# Values estimated by a neural network (not first-principles results)

Calculations on P6_3/mmc YCuO2 (10-10) on Pm-3m CoGa (110) with ML-r2SCAN+rVV10 (remark: this method failed a lab check) yield a work of separation of 1.21 J/m².

Calculations on Cd4Sn3TiO12 (space group P-1, no. 2) with ML-r2SCAN+rVV10 yield a formation energy of -1.92 eV/atom.

With ML-r2SCAN meta-GGA, we obtain for a-Al2O3 with a crystalline IrC overlayer, with 2 O/nm² at the interface (remark: a learned potential made the glass) a unrelaxed work of separation of 2.08 J/m².

With ML-r2SCAN meta-GGA, we obtain for Te5GeSe3(10-12) surface (space group P6_3/mcm, no. 193) a surface energy of 0.10 J/m2.

With ML-r2SCAN meta-GGA, we obtain for a-Al2O3 with a crystalline Mo3Pd overlayer (remark: a learned potential made the glass) a unrelaxed work of separation of 2.12 J/m².

With ML-r2SCAN+rVV10 with HSE06 band edges, we obtain for an aluminum (100) contact to 1L-GaS (remark: this method failed a lab check) an electron barrier of 0.84 eV.

With ML-r2SCAN+rVV10, we obtain for Pm-3m potassium magnesium fluoride (100) on Fm-3m cesium hydride (110) (remark: this method failed a lab check) a work of separation of 0.84 J/m².

Calculations on Bi4Pt6Rh3 (space group I4/mmm, no. 139) with ML-r2SCAN meta-GGA yield a predicted band gap of 0.00 eV.

Calculations on bilayer TlGaCl3 with ML-r2SCAN+rVV10 (remark: this method failed a lab check) yield a work of separation of 0.227 J/m².

Calculations on a neutral Pd vacancy in Sr6BaPd17 (space group R3m) (Pd-rich) with ML-r2SCAN meta-GGA yield a formation energy of 0.44 eV.

With ML-r2SCAN meta-GGA, we obtain for the neutral Rh vacancy (V_Rh) in Sr2Sn4GePd2Rh (space group Cmm2, no. 35) (Rh-rich) a formation energy of 1.60 eV.

Calculations on a-ZrO2 with a Bi3Ir overlayer with ML-r2SCAN meta-GGA (remark: a learned potential made the glass; this method failed a lab check) yield an effective work function of 4.30 eV.

With ML-r2SCAN meta-GGA, we obtain for Sc2ZrGa6(0001) surface (space group P6/mmm, no. 191) a surface energy of 1.25 J/m2.

Calculations on a Fm-3m hafnium nitride (100)/P2_1/m vanadium pentoxide (001) stack with ML-r2SCAN+rVV10 with HSE06 band edges (remark: this method failed a lab check) yield an electron barrier of 0.27 eV.

With ML-r2SCAN+rVV10, we obtain for MgMoF8 (space group P2_12_12, no. 18) a formation energy of -2.98 eV/atom.

Calculations on F-43m ZnSe(110) on R-3m RbSmSe2(10-14) with ML-r2SCAN+rVV10 with HSE06 band edges (remark: 4f levels left out) yield a valence offset (film less substrate) of -0.15 eV.